# Approximate values from a learned model for known or invented materials (not simulated directly)

amorphous In0.59Ga0.29Ge0.12O1.56 by ML-r2SCAN+rVV10 (remark: a learned potential made the glass) => mass per unit volume 6.17 g/cc
amorphous Al0.49Ti0.39W0.12O1.88 by ML-r2SCAN+rVV10 (remark: a learned potential made the glass) => mass per unit volume 4.12 g/cc
amorphous Se0.67Sn0.14S0.11Ge0.08 by ML-r2SCAN+rVV10 (remark: a learned potential made the glass) => mass per unit volume 4.30 g/cc
amorphous silicon lanthanum aluminum oxynitride (La/(Si+La+Al) = 0.34, Al/(Si+La+Al) = 0.05, N/(N+O) = 0.5) by ML-r2SCAN+rVV10 (remark: a learned potential made the glass) => mass per unit volume 4.37 g/cc